Formula	Space group	Case	Theory	Remark	Result
K$_3$Mg$_2$AsO$_6$	C2/m	Sb$_{As}$ center	ML-DFT-HSE06	further charges may be stable	charge-state transition level (0/-1) referenced to the VBM 4.36 eV
InTb2AgS4	Cmcm	(001) surface, from the bulk band edges	ML-DFT-r2SCAN	4f levels left out	ionisation energy 5.04 eV
monolayer h-BN on ZrTe2	-	-	ML-r2SCAN+rVV10	-	rigid work of separation 0.25 J m-2
CdTe/Al$_{0.125}$Ga$_{0.875}$As$_{0.5625}$Sb$_{0.4375}$ heterostructure grown on GaSb(001)	-	-	ML-HSE06+SOC	this method failed a lab check	valence band offset ΔE$_v$ (positive if lower in the second layer) -0.34 eV
β-Ga$_2$O$_3$(100) contacted by ZrMo$_2$	-	-	ML-r2SCAN with HSE06 band edges	this method failed a lab check	n-type Schottky barrier height 0.25 eV
LaZr6WN10	P-1	temperature: 300	ML-DFT-r2SCAN	-	average lattice thermal conductivity κ$_L$ at 300 K without isotope scattering (Boltzmann transport equation, r2SCAN) 4.6 W/(m·K)
Hf$_9$N$_7$(010) slab	C2/m	-	ML-DFT-r2SCAN	-	WF 2.91 eV
Zr$_2$Rh$_3$Sn$_2$	R3m	-	ML-DFT-r2SCAN	-	plasma frequency ω$_p$ 1.99 eV
amorphous AlCaB (atomic ratio Al:Ca:B = 52:43:5)	-	-	ML-DFT-r2SCAN	a learned potential made the glass; the modulus is about 15% above a fully relaxed glass's	E-modulus 42.5 GPa
a-Al$_2$O$_3$ with a Hf$_3$Y metal gate	-	-	ML-DFT-r2SCAN	a learned potential made the glass	unrelaxed work of adhesion 3.69 J m-2
Hf$_2$Co$_3$Ni$_4$	Fmmm	-	ML-DFT-r2SCAN	-	plasma frequency ω$_p$ 3.16 eV
MgNb$_2$Ir$_3$(100) slab	P4/mmm	-	ML-DFT-r2SCAN	-	surface energy σ 2.46 J m-2
Sr2Cu(PO4)2	C2/m	-	ML-DFT-HSE06	-	ε$_∞$ 2.66
Ga6Fe6Sm	Immm	-	ML-DFT-r2SCAN	-	plasma frequency ω$_p$ 3.14 eV
Ta$_2$Se/monolayer MoTe$_2$	-	-	ML-r2SCAN+rVV10 with HSE06 band edges	this method failed a lab check	n-type Schottky barrier height 0.30 eV
In(110)/KCl(100)	-	-	ML-r2SCAN+rVV10	this method failed a lab check	work of separation (WoS) 0.24 J m-2
BaLaAuSeS$_2$	Cmcm	Zr$_{La}$ center	ML-DFT-HSE06	further charges may be stable	charge-state transition level (+1/0) referenced to the VBM 1.82 eV
AlGaSb$_2$(001) contacted by VP$_4$	-	-	ML-DFT-r2SCAN	-	interface energy 0.93 J m-2
ScHf4C5	R-3m	(21-31) surface	ML-DFT-r2SCAN	-	DFT-r2SCAN adsorption energy of atomic fluorine -1.34 eV
SrZr$_{0.75}$Sn$_{0.25}$O$_3$/Ba$_{0.5}$Pb$_{0.5}$Hf$_{0.75}$Ti$_{0.25}$O$_3$ heterostructure grown on Sr$_{0.5}$Pb$_{0.5}$ZrO$_3$(001)	-	-	an ML model of a dielectric-dependent hybrid+SOC	this method failed a lab check	conduction band offset ΔE$_c$ (positive if lower in the first layer) -1.47 eV
Ta6CrRu3	P21/m	Ru migration by the vacancy mechanism, path: the easiest	ML-r2SCAN on a learned potential's paths	-	activation barrier for hopping 2.75 eV
Tc in Cu at 700 K	-	-	ML-DFT-r2SCAN	-	Gibbs free energy of grain boundary segregation -0.30 eV
CaPtAl$_4$	Cmcm	-	ML-DFT-r2SCAN	-	intrinsic resistivity at 300 K 16.7 uOhm cm
Ta4VS8	P63/mmc	(10-12) surface	ML-DFT-r2SCAN	-	WF 4.73 eV